Approximate values: calculated results with some random noise added.

According to approximate r2SCAN+rVV10 with HSE06 band edges, the valence-band edge of CaO above that of ScAlN$_{2}$ for a cubic CaO(100)/orthorhombic ScAlN$_{2}$(010) [wurtzite (10-10)] heterostructure equals -1.36 eV.
We report the approximate r2SCAN+rVV10 with HSE06 band edges valence-band edge of BaZnO$_{2}$ above that of BAs for a trigonal BaZnO$_{2}$(10-10)/cubic BAs(111)B heterostructure as about -3.18 eV.
Using approximate r2SCAN+rVV10 with HSE06 band edges, we find that the valence-band edge of Bi$_{2}$O$_{2}$Se above that of WSe$_{2}$ for I4/mmm Bi2O2Se(112) on P63/mmc WSe2(0001) is about -0.48 eV.
For the valence-band edge of Bi$_{2}$Se$_{3}$ above that of BaMg$_{2}$Sb$_{2}$ for a rhombohedral Bi$_{2}$Se$_{3}$(0001)/trigonal BaMg$_{2}$Sb$_{2}$(0001) heterostructure, the approximate r2SCAN+rVV10 with HSE06 band edges value is about -1.34 eV.
Approximate r2SCAN+rVV10 with HSE06 band edges puts the valence-band edge of HfO$_{2}$ above that of Ge$_{2}$Sb$_{2}$Te$_{5}$ for Pbca HfO2(010) on P-3m1 Ge2Sb2Te5(0001) at -3.31 eV.
In the approximate r2SCAN+rVV10 with HSE06 band edges description of a tetragonal MgF$_{2}$(101)/monoclinic Te$_{2}$O$_{5}$(001) heterostructure, the valence-band edge of MgF$_{2}$ above that of Te$_{2}$O$_{5}$ is about -2.5 eV.
We consider a tetragonal CaMoO$_{4}$(001)/trigonal Ge$_{2}$Sb$_{2}$Te$_{5}$(0001) heterostructure, for which the approximate r2SCAN+rVV10 with HSE06 band edges valence-band edge of CaMoO$_{4}$ above that of Ge$_{2}$Sb$_{2}$Te$_{5}$ is about -3.68 eV.
Entry for P21/c HfO2(10-1) on I41/a SrZnF4(101): approximate r2SCAN+rVV10 with HSE06 band edges valence-band edge of HfO$_{2}$ above that of SrZnF$_{4}$ = 2.24 eV.
The approximate r2SCAN+rVV10 with HSE06 band edges result for the valence-band edge of Sc$_{2}$Se$_{3}$ above that of Zn$_{3}$P$_{2}$ of Fddd Sc2Se3(001) on P42/nmc Zn3P2(100) is about -1.02 eV.
For the valence-band edge of BaSi$_{2}$O$_{5}$ above that of BP for Pnma BaSi2O5(100) on F-43m BP(110), the approximate r2SCAN+rVV10 with HSE06 band edges value is about -0.57 eV.
Note that the approximate r2SCAN+rVV10 with HSE06 band edges valence-band edge of Sb$_{2}$TeSe$_{2}$ above that of NaErS$_{2}$ for R3m Sb2TeSe2(0001) on R-3m NaErS2(0001) (remark: 4f levels left out) is about -0.08 eV.
